Estimated by a model fitted to DFT

crystal & space group & system & method & remark & result \\
\hline
diamond cubic Si & - & complex of the Si vacancy and interstitial Be & ML-HSE06 & shallow levels aren't counted & ε(+1/0) referenced to the valence band edge 0.35 eV \\
wurtzite BeO & P63mc & complex of magnesium at a beryllium site and a K_i interstitial & ML-HSE06 & - & binding energy (positive if they attract) (between neutral defects) 0.84 eV \\
HfO2 & Pca21 & complex of substitutional W on the Hf site and an empty Hf lattice site at nearest-neighbour separation & ML-HSE06 & shallow levels aren't counted & transition level above valence band (+2/+1) 0.96 eV \\
Hf0.5Zr0.5O2 in hafnia's polar orthorhombic form, with Hf and Zr in alternate (001) planes & - & complex of a Se_O substitution and an extra, interstitial Co atom & ML-HSE06 & - & binding energy of the neutral pair 0.41 eV \\
wurtzite ZnO & P6_3mc, No. 186 & complex of the N interstitial and the vanadium interstitial & surrogate HSE06 hybrid DFT & shallow levels aren't counted & (+2/+1) thermodynamic transition level above the valence band edge 1.77 eV \\
diamond-cubic Ge & Fd-3m & substitutional N on the Ge site paired with an interstitial Be atom at nearest-neighbour distance & surrogate HSE06 & - & binding energy when E_F lies at mid-gap 2.26 eV \\
Cu2O & Pn-3m & nearest-neighbour pair of one Si atom in place of a host O atom and Cl on the O sublattice & ML-HSE06 & - & binding energy (positive if they attract) (between neutral defects) 0.17 eV \\
α-Al2O3 & - & one Fe atom in place of a host Al atom and As occupying one O site side by side & ML-HSE06 & - & fixed-charge binding energy for As_O(+3) + Fe_Al(+1) → As_O–Fe_Al(+4) 0.98 eV \\
2H-AlN & - & B on Al's site next to interstitial Cl & ML-HSE06 & - & Fermi-level-dependent binding energy at the conduction band's bottom 1.1 eV \\
quartz (SiO2) & P3221 & nearest-neighbour pair of Cu at an interstitial site and a vacant O site & ML-HSE06 & - & defect-pair binding energy for v_O(+2) + Cu_i(+2) → v_O–Cu_i(+4) -2.41 eV \\
zinc-blende SiGe & - & P at a site normally held by Si and a single Si interstitial side by side, an ordered alloy & surrogate HSE06 & - & defect-pair binding energy for P_Si(+1) + Si_i(0) + e⁻ → P_Si–Si_i(0) 0.62 eV \\
zinc-blende InP & - & P_In-Be_i pair & ML-HSE06 & shallow levels aren't counted & transition level below conduction band (+2/0) 0.18 eV \\
β-Ga2O3 & C2/m & aluminum replacing a gallium atom next to a copper interstitial & ML-predicted HSE06 & - & binding energy with pair and constituents neutral 0.04 eV \\
SiC & F-43m & I_C with a neighbouring V_C carrying total charge +1, 3C & surrogate r2SCAN & - & long-range migration barrier 5.72 eV \\
rutile GeO2 & - & Mn interstitial in the first coordination shell of the Sn_Ge substitutional defect & estimated HSE06 & - & stabilization energy of the pair in Sn_Ge(0) + Mn_i(+4) → Sn_Ge–Mn_i(+4) -0.1 eV \\
bixbyite In2O3 & - & substitutional Be on the In site directly beside interstitial Cu & estimated HSE06 & - & E_B (neutral) 2.76 eV \\
cubic Y2O3 & Ia-3 & barium atom occupying an yttrium site beside aluminum at an yttrium site & ML-estimated HSE06 & shallow levels aren't counted & thermodynamic charge transition level (0/-1) from the valence band 1.26 eV \\
monoclinic ZrO2 & - & Cl interstitial next to Na on the Zr sublattice & ML-predicted HSE06 & shallow levels aren't counted & position of the +1/0 level above the VBM 0.66 eV \\
sinoite (Si2N2O) & - & Al on the Si sublattice directly beside the Ge_Si substitutional defect & ML-estimated HSE06 & - & association energy for Al_Si(-1) + Ge_Si(0) → Al_Si–Ge_Si(-1) 0.04 eV \\
wurtzite GaN & - & Cl_i interstitial next to a Na atom at an interstitial site & ML-HSE06 & shallow levels aren't counted & transition level below conduction band (+1/0) 1.1 eV \\
anatase TiO2 & - & substitutional As on the O sublattice next to Re in place of one Ti atom & ML-predicted HSE06 & shallow levels aren't counted & transition level above valence band (+1/0) 3.11 eV \\
rhombohedral LaAlO3 & R-3c & complex of Na substituting for Al and substitutional P on the Al sublattice & ML-HSE06 & shallow levels aren't counted & thermodynamic charge transition level (+3/+2) from the valence band 0.13 eV \\
fcc Al & - & O atom at an interstitial site & ML-predicted r2SCAN & - & kinetic barrier to long-range diffusion 0.74 eV \\
HfSiO4 & I41/amd & Mg on Hf's site next to Sn on Si's site & ML-predicted HSE06 & shallow levels aren't counted & transition level above valence band (0/-1) 0.98 eV \\